In place of calculations or measurements, all entries below give a machine-learned model's estimate of what the named method would yield. Some random noise has been added.

Using ML-r2SCAN+rVV10, we find that the work of separation after relaxation for C-ended antiperovskite-type Ti3AlC(111) covered first with 6.7e14 atoms/cm² of Mg and then with Ta(110) (remark: this method has passed no lab check, and failed one on pairs that react) is 2.38 J/m2.
For Cu(001) on SiO2(101) (α-cristobalite structure) with P at 0.38 monolayer coverage where the two meet (remark: this method failed a lab check: a work of adhesion's change between two substrates), the separation energy per unit area (after relaxation, impurity kept on the side that minimizes the energy) expected from ML-r2SCAN+rVV10 is 0.2 J/m².
For the TiAl(101)-on-tetragonal zirconia-type HfO2(001) interface carrying N at 1/3 monolayer coverage (remark: this method failed a lab check: a work of adhesion's change between two substrates), the ML-r2SCAN+rVV10 work of separation (relaxed, with the impurity staying on whichever surface gives the lower energy) is 2.04 J/m².
In the ML-r2SCAN+rVV10 description of ZrO2(001) (tetragonal zirconia structure) coated with In(101), with 5.8e14 atoms/cm² of F at the boundary (remark: this method failed a lab check: a work of adhesion's change between two substrates), the relaxed work of adhesion is about 1.1 J/m².
[ML-r2SCAN] The interfacial work of separation (both surfaces relaxed, impurity retained by the one that binds it more strongly) for a layer of Fe(110) on a substrate of Pd-ended PdCoO2(0001) (delafossite structure) with 10.2 atoms/nm² of H sandwiched between them (remark: not checked against measurements) is 3.39 J/m².
The ML-r2SCAN+rVV10 work of separation (relaxed separated slabs minus the joined interface, per unit area, with the impurity on its preferred side) for RuAl(110) on NiGe(011) (MnP structure) with F at 0.14 monolayer coverage between them (remark: this method has passed no lab check, and failed one on pairs that react) is about 2.42 J/m².
Here the relaxed work of separation (cost per unit area of detaching the film, with the impurity on the more favourable face) for the Ta(110)/TiAl-ended antiperovskite-type Ti3AlN(001) boundary decorated with 3.0e14 atoms/cm² of Si (remark: not checked against measurements) is given by ML-r2SCAN as 3.26 J/m².
For the relaxed work of adhesion for Zr-ended aluminium diboride-type ZrB2(0001) coated with Al3Sc(111), with C at 2.7 atoms per nm² at the boundary (remark: this method has passed no lab check, and failed one on pairs that react), the ML-r2SCAN+rVV10 value is 3.8 J/m².
Checked the ML-r2SCAN+rVV10 relaxed separation energy per unit area for In(101) bonded to CoSi2(110) (fluorite structure) with 11.0 atoms/nm² of H in between (remark: this method has passed no lab check, and failed one on pairs that react) and got 0.7 J/m2.
Property: interfacial work of separation (both surfaces relaxed, impurity retained by the one that binds it more strongly); system: the W(110)/orthorhombic perovskite-type LaScO3(100) interface with B at a coverage of 0.83 ML (remark: not checked against measurements); ML-r2SCAN value: 1.7 J/m².
The ML-r2SCAN+rVV10 result for the relaxed separation work (lower of the values for leaving the impurity on the film or on the substrate) of B-ended aluminium diboride-type ZrB2(0001) coated with Sc(0001), with 11.5 atoms of Cl per square nanometre at the boundary (remark: this method has passed no lab check, and failed one on pairs that react) is about 0.2 J/m².
We consider the Ag(001)/delafossite-type PdCoO2(01-12) interface after the addition of 4.6e14 atoms/cm² of Cl (remark: not checked against measurements), for which the ML-r2SCAN work of separation after relaxation is 0.17 J/m2.
For the Pd(111)/α-cristobalite-type SiO2(101) boundary decorated with 1/4 ML of P (remark: this method failed a lab check: a work of adhesion's change between two substrates), the relaxed separation work (lower of the values for leaving the impurity on the film or on the substrate) expected from ML-r2SCAN+rVV10 is 0.5 J/m2.
ML-r2SCAN predicts the relaxed separation energy per unit area for CuAu(101) on tetragonal zirconia-type ZrO2(001) with 8.5 atoms of H per square nanometre trapped beneath the film (remark: not checked against measurements) to be 0.11 J/m2.
If ML-r2SCAN+rVV10 is used for Ni(001) bonded to Mg-ended cubic perovskite-type KMgF3(001) with a sheet density of 3.8e14 S atoms per cm² in between (remark: this method failed a lab check: a work of adhesion's change between two substrates), the resulting film-substrate work of separation (including relaxation, with the impurity remaining on the surface where it is more stable) is 0.35 J/m².
Checked the ML-r2SCAN film-substrate work of separation (including relaxation, with the impurity remaining on the surface where it is more stable) for the Ga(010)-on-MgF2(100) (rutile structure) interface carrying B at 14.3 atoms per nm² (remark: not checked against measurements) and got 0.3 J/m2.
Based on ML-r2SCAN+rVV10, the relaxed work of adhesion for Ir(111) deposited over a sheet density of 8.6e14 N atoms per cm² on Ta2C(0001) (anti-CdI2 structure) (remark: this method has passed no lab check, and failed one on pairs that react) is estimated at about 2.9 J/m².
